The following values are all machine-learning estimates of the named functional's results, rather than calculations or measurements. Some random noise has been added.

For the relaxed separation energy per unit area for Li(110) on N-ended Ta2N(-12-11) (ε-Fe2N structure) with O impurities at 7.8e14 cm⁻² trapped beneath the film (remark: this method has passed no lab check, and failed one on pairs that react), the ML-predicted r2SCAN+rVV10 value is 2.1 J/m².
In this work, the relaxed separation energy per unit area for TiN(001) bonded to N-ended tungsten carbide-type TaN(10-12) with 8.2 atoms/nm² of H in between (remark: this method has passed no lab check, and failed one on pairs that react) at the ML-predicted r2SCAN+rVV10 level is about 1.3 J/m².
The ML-predicted HSE06 prediction for the defect-defect binding energy of substitutional Bi on the S site and one Ba atom in place of a host Mo atom side by side in bulk 2H-MoS2 (remark: all defects neutral) is 0.70 eV.
Property: bulk-to-interface segregation energy; system: Yb on SiGe(110) with substitutional Zn on the Si site at the interface (remark: an idealized interface); ML-predicted r2SCAN value: -1.7 eV.
For the interfacial work of separation (both surfaces relaxed, impurity retained by the one that binds it more strongly) for Ru(0001) bonded to rock salt-type SrO(001) with Cl at an areal density of 10.8 nm^-2 in between (remark: this method failed a lab check: a work of adhesion's change between two substrates), the ML-predicted r2SCAN+rVV10 value is 0.69 J/m2.
The ML-predicted HSE06 result for the cumulative binding energy of a vacancy with one As and one In on neighbouring lattice sites in Ge (Fd-3m) (remark: all defects neutral) is 3.0 eV.
Property: minimum segregation energy (interface minus semiconductor interior, at the most favourable site); system: a single Sc interstitial in the interfacial region of TaRu/Si(111) (remark: an idealized interface); ML-predicted r2SCAN value: about -3.1 eV.
Result for an extra Ti atom between lattice sites and one Ag atom in place of a host Ga atom side by side in GaN (P63mc) (remark: all defects neutral), ML-predicted HSE06 level, defect-pair binding energy: 5.54 eV.
The predicted work of separation (relaxed separated slabs minus the joined interface, per unit area, with the impurity on its preferred side) for rock salt-type ZrN(001) covered first with 0.64 ML of S and then with Ta(110) (remark: this method has passed no lab check, and failed one on pairs that react), using ML-predicted r2SCAN+rVV10, is 1.9 J/m².
Method: ML-predicted r2SCAN; property: segregation energy (negative when the best interface site is more stable than a site inside the semiconductor); structure: YRh5 on Si(110) with an extra Zn atom between lattice sites at the interface (remark: an idealized interface); value: -3.26 eV.
The ML-predicted HSE06 defect-pair binding energy (all species neutral, positive for attraction) for Sc at an interstitial site in the first coordination shell of the N monovacancy in bulk hexagonal BN is 3.2 eV.
For a defect pair in SiGe (F-43m) with the Pt_Ge substitutional defect next to the Sr_Si substitutional defect, the association energy (energy released on pairing, with all species neutral) expected from ML-predicted HSE06 is 1.6 eV.
